Approximate values: calculated results with some random noise added.

Approximate HSE06 trap depth E_c − E_t (0/−) for a Cu–Zn defect pair (CuGa–ZnGa) in zinc-blende GaAs: 1.34 eV.
If you need the free energy of grain boundary segregation for Ta in the Rh matrix (T = 550 K), approximate r²SCAN gives -0.33 eV.
Result for interstitial Na (Na_i) diffusion in zircon-type ZrSiO4 (singly positive), approximate r²SCAN level, upper-bound migration barrier for 3D percolation: about 1.92 eV.
The value we adopt for the approximate r²SCAN E(Si site, 6th atomic layer of Si) − E(main interface site) of Bi in place of Ge or Si at the interface of Ge on Si(001) (1.69×10¹⁴ per cm²) is -0.04 eV.
For a system consisting of a B–Li defect pair (BBe–LiBe) in wurtzite BeO (P63mc, no. 186), the approximate r²SCAN metastable trap level E_t − E_v (0/−) is 7.74 eV.
Question: For P-43m Cu3TaTe4(100) on P4/nmm LaSF(001), what is the valence band lineup (Cu3TaTe4 measured from LaSF) in approximate r²SCAN+rVV10 with HSE06 band edges? Answer: about 1.08 eV.
Entry for Al on Zr's site next to Ta on Hf's site in HfZrO4 (Pc, an ordered alloy) (remark: some electrons of Al_Zr–Ta_Hf(-3) may be the host's own; some electrons of Al_Zr–Ta_Hf(-4) may be the host's own): approximate HSE06 trap depth E_c − E_t (3−/4−) = about 0.37 eV.
In the case of Ti-vacancy-assisted migration of Ti-site Mg in C54 TiSi2 (remark: 2 of the search's elastic bands or relaxations gave no result, which could hide a lower path), the energy barrier for three-dimensional migration from approximate r²SCAN is about 3.97 eV.
Going by approximate r²SCAN, the dopant energy on the P sublattice deep inside InP, relative to the primary interface site for Te replacing As or P at the interface of In0.5Al0.5As grown on InP(001) (1.43×10¹⁴ per cm²) should be about 0.0 eV.
The predicted conduction band lineup (SiO2 measured from RbHgF3) for a SiO2 (001) [P41212]/cubic RbHgF3 (100) stack, using approximate r²SCAN+rVV10 with HSE06 band edges, is 3.8 eV.
